Neural-network predictions for real and hypothetical materials (not first-principles results)

amorphous Hf0.6Ba0.4O0.92N0.453 was studied in ML-r²SCAN+rVV10 (remark: a learned potential made the glass), where its formation energy relative to the pure elements equals -2.81 eV/atom.
Within ML-r²SCAN+rVV10 with HSE06 band edges, the MgSb2O6(100)/orthorhombic BiVO4(010) interface is found to have a band offset VBM(film) − VBM(substrate) of -0.72 eV.
amorphous SiO2/HfO2 with an oxide layer of 75% Pm and 25% Zr was studied in ML-r2SCAN (remark: a learned potential made the glass; this method failed a lab check; the HfO2 is largely crystalline), where its shift in threshold voltage equals -0.441 V.
Within ML-r2SCAN, CaNi4Hg in P6/mmm is found to have a bare plasma frequency ωpl of 3.79 eV.
A (101) slab of Ca2SO5 in C2 (from the bulk band edges) was studied in ML-HSE06, where its E_vac − E_VBM equals 6.56 eV.
Rb2BaUTe4 in P2/m was studied in ML-r²SCAN+rVV10 (remark: without LO-TO splitting), where its ω_max(Γ) equals 151 1/cm.
Nickel hopping between interstitial positions in Ni3Ta2O8 in C2/c (ion charge: 2, path: the easiest) was studied in ML-r²SCAN on a learned potential's paths, where its E_mig equals 1.46 eV.
Within ML-r²SCAN+rVV10, amorphous Nb0.94Y0.06O2.261N0.119 (remark: a learned potential made the glass) is found to have a formation energy relative to the pure elements of -2.82 eV/atom.
Within ML-r²SCAN+rVV10, a (101) slab of KAlSi in P4/nmm is found to have a work function φ of 2.39 eV.
ScIn3 deposited on β-Ga2O3(-201) was studied in ML-r²SCAN with HSE06 band edges (remark: this method failed a lab check), where its electron Schottky barrier equals -0.20 eV.
Zr5Ge4 in Cmce was studied in ML-r2SCAN, where its ħω_p (r²SCAN) equals 2.66 eV.
Within ML-r²SCAN with HSE06 band edges, Fe2As deposited on diamond(110) (remark: this method failed a lab check) is found to have an electron Schottky barrier of 4.07 eV.
Within ML-r2SCAN, a (102) slab of Y2CoPtSi4 in Amm2 is found to have a work function φ of 4.05 eV.
amorphous Si74La14Mg12 oxide was studied in ML-r2SCAN (remark: a learned potential made the glass), where its energy of formation (E_form) equals -3.03 eV/atom.
Within an ML model of a learned potential, amorphous As29Ga25S46 is found to have a mass density ρm of 3.59 g/cm^3.
Sb2TeSe3 in P-6m2 was studied in ML-r²SCAN+rVV10, where its estimated band gap equals 0.00 eV.